Estimated by a model fitted to DFT

According to surrogate r²SCAN+rVV10, NaTaO₃(120) (orthorhombic perovskite structure) with a Hf(0001) overlayer (remark: this method failed a lab check: a work of adhesion's change between two substrates) has a separation work of 2.37 J m⁻². At the surrogate r²SCAN+rVV10 level, a film of rhombohedral Bi₂Te₃(0001) on hexagonal WSe₂(0001) shows an ideal work of separation (W_sep) of 0.26 J m⁻². At the surrogate r²SCAN+rVV10 level, a film of cubic Al(111) on hexagonal MnBi(101̄0) shows an ideal work of separation (W_sep) of 1.06 J m⁻². According to surrogate r²SCAN+rVV10, a film of cubic Ca₃SnO(100) on cubic ErAuSn(110) has an ideal work of separation (W_sep) of 1.31 J m⁻².